# Machine-learning estimates for real and hypothetical materials

Compound & Symmetry & Method & Energy of zero-point lattice vibrations [meV per atom] \\
\hline
Nb2NiO6 & P321 & ML-r2SCAN+U & 69.8 \\
Nb4VRu & P4/mmm & ML-DFT-r2SCAN & 33.1 \\
Al2Ge4O11 & P-1 & ML-r2SCAN+rVV10 & 84 \\
C4H8F2WO3 & C2/c & ML-r2SCAN+rVV10 & 196 \\
AgBeBiCuS4 & P-1 & ML-DFT-r2SCAN & 39.0 \\
BiMg2O2(PO4) & Pnma & ML-DFT-r2SCAN & 80 \\
CeMg2NbO6 & C2/m & ML-r2SCAN+U & 66.0 \\
AlH2NaO5Sn & Cmcm & ML-DFT-r2SCAN & 123 \\
In2S14SiY6 & P3 & ML-DFT-r2SCAN & 39.1 \\
Ga2S2Se & P2_1/c & ML-r2SCAN+rVV10 & 37.9 \\
GdLaMn2O7 & C222_1 & ML-r2SCAN+U & 66.4 \\
Au2HgSiSe4 & I212121 & ML-DFT-r2SCAN & 27.1 \\
Al2HgS4 & I-42m & ML-r2SCAN+rVV10 & 46.6 \\
Br2Cl4NiTl4 & P4/mnc & ML-r2SCAN+rVV10 & 18.7 \\
Br8Sr3Tl2 & C2/m & ML-r2SCAN+rVV10 & 15.4 \\
Cs4GeI12Pt2 & C2 & ML-r2SCAN+rVV10 & 14.1 \\